Machine-learning estimates, not calculations

When an antimony(0001)/rutile-type tin dioxide (100) stack is calculated with ML-estimated r²SCAN+rVV10 (remark: this method failed a lab check: a work of adhesion's change between two substrates), the ideal work of separation (W_sep) is 0.5 J/m2.
When a cubic zirconium dodecaboride (100)/orthorhombic dinickel germanide (100) junction is calculated with ML-estimated r²SCAN+rVV10, the separation work is 3.4 J/m2.
We ran ML-estimated r²SCAN+rVV10 on an AgMg(110)/YB-terminated aluminium diboride-type yttrium diboride (11−21) stack (remark: this method has passed no lab check, and failed one on pairs that react) and found that its ideal work of separation (W_sep) is 1.9 J/m2.
When a tetragonal TaRu(110)/hexagonal beryllium oxide (11-20) junction is calculated with ML-estimated r²SCAN+rVV10 (remark: this method failed a lab check: work of separation), the separation work is 1.4 J/m2.
We ran ML-estimated r²SCAN+rVV10 on a cubic cadmium selenide (110)/cubic lead sulfide (110) junction and found that its separation work is 0.9 J/m2.
We ran ML-estimated r²SCAN+rVV10 on Pm-3m TiRu(111) on Fm-3m PbSe(100) (remark: this method failed a lab check: work of separation) and found that its separation work is 2.4 J/m2.
When a cubic indium phosphide (110)/cubic boron nitride (110) junction is calculated with ML-estimated r²SCAN+rVV10, the separation work is 0.3 J/m2.
When a cubic CuAu3(100)/orthorhombic tantalum(V) nitride (001) junction is calculated with ML-estimated r²SCAN+rVV10 (remark: this method failed a lab check: work of separation), the separation work is 1.7 J/m2.